Calculated results with some random noise added

crystal  symmetry  system  method  remark  result
InP  -  interstitial Si (Si<sub>i</sub>) diffusion, 2+ charge state  approximate DFT (r2SCAN)  -  E<sub>m</sub> (3D) 1.58 eV
ZnTe  -  Be–vacancy pair moving on the Zn sublattice, 2- charge state  approximate DFT (r2SCAN)  -  E<sub>m</sub> (3D) 1.72 eV
wurtzite BeO  No. 186  interstitial F (F<sub>i</sub>) diffusion, 1+ charge state  approximate DFT (r2SCAN)  At the highest saddle the closed shell isn't the lowest electronic state  E<sub>m</sub> (3D) 2.13 eV
Al2O3  C2/m  Fe migration by the interstitial mechanism, θ-phase, charge +3, unpaired electrons: 5  approximate hybrid DFT (HSE06)  -  migration barrier height along [0 1 0] 0.82 eV
BN  P63/mmc  Sn migration by the interstitial mechanism, hexagonal, charge 0, unpaired electrons: 2  approximate DFT (r2SCAN)  -  E<sub>mig</sub> within the (0 0 1) plane 0.3 eV
rhombohedral LiTaO<sub>3</sub>  No. 161  interstitial Ti (Ti<sub>i</sub>) diffusion, 4+ charge state  approximate DFT (r2SCAN)  -  E<sub>m</sub> (3D) 3.6 eV
ZnSe  -  interstitial Pd (Pd<sub>i</sub>) diffusion, neutral charge state  approximate DFT (r2SCAN)  The lowest form's or the saddle's largest moves, in the smaller cell and then in HSE06, add up to over 0.8 Å, so HSE06's value is less sure  E<sub>m</sub> (3D) 0.1 eV
Mo  -  Mn–vacancy pair moving on the Mo sublattice  approximate DFT (r2SCAN)  -  E<sub>m</sub> (3D) 1.86 eV
TaN  P-6m2  Ge migration by the vacancy mechanism, WC-type, on Ta's site, paired with a vacancy of Ta  approximate DFT (r2SCAN)  -  E<sub>mig</sub> within the (0 0 1) plane 2.53 eV
orthorhombic Si<sub>2</sub>N<sub>2</sub>O  No. 36  interstitial Zn (Zn<sub>i</sub>) diffusion, neutral charge state  approximate DFT (r2SCAN)  -  migration barrier height along [0 0 1] 0.99 eV